Estimates, from a fitted model

For each compound: ML-estimated thermal conductivity [W/(m K)]; ML-estimated highest phonon frequency [cm-1]
Hf0.91Nb0.09Cu2 | 20, 242
LiY0.96Lu0.04F4 | 5.3, 467
Cu0.55Na0.396Tl0.004InTe2 | 1.0, 203
TbMnZn3P7O19 | 2.6, 1173
Zn0.89Ca0.11O | 7.3, 597
Li2VTeO6 | 2.4, 937
CuSc0.95Sn1.05S4 | 1.6, 361
BaAg4As3 | 1.9, 195
C2/c KCr2GdO8 | 3.0, 944
KAg3S2 | 0.47, 251
RbBiBr4 | 0.31, 177
Bi0.5Sc1.5Se2.73S0.27 | 0.9, 296
Ba5Al2Sb6 | 0.9, 260
Ca4Er0.9Dy0.1B3O10 | 2.3, 1324
W0.86Nb0.14Se2 | 11, 319
HfZnO3 | 4.9, 701
CeErO3 | 2.9, 541
Sr3MnSb2S9 | 0.9, 398
CsBeAs | 4.1, 594
STe2 | 1.6, 272
AgRhSe2 (R-3m, #166) | 1.4, 230
CrAs2 | 6.4, 319
TbYO3 | 3.1, 615
K2SnS3 | 1.2, 378
Fe0.9Ni0.1Ta3S6 (P6_322, #182) | 3.1, 415
EuNiSb | 9, 184
KCs9Te5 | 0.56, 103
Zn0.93Al0.07S | 8, 394
CdBeTe2 | 3.4, 455
InGeO3 (P-3, #147) | 16, 767
SrSnS3 | 1.0, 341
Ca0.87La0.13FeAs2 | 1.8, 279